# Surrogate-model predictions for possibly hypothetical materials

Formula & Space group & System & Theory & Remark & Result \\
\hline
SiSe2 & I-42d & F on Se's site & an ML model of the study of a defect (r2SCAN, against HSE06's band edges) & further charges may be stable & ΔE$_f$ of the defect at midgap under optimal growth conditions for its formation 1.66 eV \\
In–Sn–Zn–Ga–O glass (20.2 at.% In, 10.9 at.% Sn, 5 at.% Zn, 2.7 at.% Ga and 61.2 at.% O) & - & - & ML-r2SCAN+rVV10 & a learned potential made the glass & dens. 6.60 g/cm^3 \\
Ti$_3$Pt$_5$/ZnS (001) & - & - & ML-r2SCAN & - & interfacial energy γ 1.00 J/m2 \\
tetragonal CaFeBi$_2$ & P4/nmm & - & ML-r2SCAN+rVV10 & - & heat of formation -0.33 eV per atom \\
orthorhombic La$_3$As$_2$ & Pmm2 & - & ML-r2SCAN+rVV10 & - & bare plasma frequency ω$_{pl}$ 1.83 eV \\
amorphous Si44Li24Co21Al11 oxide & - & - & ML-r2SCAN+rVV10 & a learned potential made the glass & formation energy -2.72 eV per atom \\
C in W at 500 K & - & - & ML-r2SCAN & - & segregation free energy at grain boundaries (ΔF$_{seg}$) -2.85 eV \\
HfZr on an Al$_2$O$_3$ substrate & - & - & ML-r2SCAN & a learned potential made the glass & W$_{sep}$ (unrelaxed) 3.79 J/m2 \\